Machine-learning estimates, not calculations

## Y4C5(110) grown on V3Sn(100)
estimated r2SCAN+rVV10 results
work of separation: 2.92 J/m²

## Ru(0001)/C40-type VSi2(0001)
estimated r2SCAN+rVV10 results
remark: this method has passed no lab check, and failed one on pairs that react
work of separation: 5.35 J/m²

## I4/m Ti5Te4(100) on F-43m CuCl(110)
estimated r2SCAN+rVV10 results
remark: this method failed a lab check: work of separation
work of separation: 0.54 J/m²

## Au(001)/W5Si3-type Mo5Si3(101)
estimated r2SCAN+rVV10 results
remark: this method has passed no lab check, and failed one on pairs that react
work of separation: 2.92 J/m²